Note: every value here is a machine-learned estimate of the named method's result; none was calculated or measured. Some random noise has been added.

Evaluating the neutral-pair binding energy (positive when the pair is more stable than its separate neutral parts) for a vacant O site and the Ba-on-Hf substitution side by side in HfSiO4 with estimated HSE06 gives 7.7 eV.
The estimated HSE06 value of the neutral binding energy (referenced to the two isolated neutral defects, positive if pairing is favoured) for a pair of adjacent defects in InGaZnO4 (P2/m) comprising one vanadium atom in place of a host In atom and Cr occupying one In site is 0.54 eV.
Estimated HSE06 | the nearest-neighbour pair of P on the S sublattice and Li occupying one W site in bulk 2H-WS2 | neutral-pair binding energy | 0.1 eV
Question: For a complex of As at a site normally held by Se and an added Fe atom on top of the layer at nearest-neighbour separation in monolayer WSe2, what is the binding energy (drop in energy from two distant neutral defects to one neutral pair) in estimated HSE06? Answer: about 1.21 eV.
For a system consisting of a single Pd interstitial next to substitutional O on the S site in bulk 2H-MoS2 (remark: all defects neutral), the estimated HSE06 pairwise binding energy is about 0.4 eV.
Method: estimated HSE06; property: neutral-pair binding energy; structure: the 1NN complex of a single Cl atom replacing Se with an extra Sc atom on the monolayer in monolayer WSe2; value: about 3.7 eV.
Property: pair binding energy; system: a single Zr interstitial and one La atom in place of a host Si atom on neighbouring sites in β-Si3N4 (remark: all defects neutral); estimated HSE06 value: 7.02 eV.
The association energy (energy released on pairing, with all species neutral) for the Si_Ti substitutional defect with a single Sb atom replacing O as its nearest neighbour in anatase TiO2, according to estimated HSE06, is about 0.6 eV.
With the estimated HSE06 functional, the binding energy (neutral pair relative to its separate neutral parts, positive if bound) for Hf substituting for Al adjacent to the Ni interstitial in θ-Al2O3 works out to 1.2 eV.
Going by estimated HSE06, the pairing energy (isolated neutral defects minus neutral pair, positive if bound) for the nearest-neighbour configuration of a single Br atom replacing O and one Te atom in place of a host O atom in rock-salt MgO should be 0.00 eV.
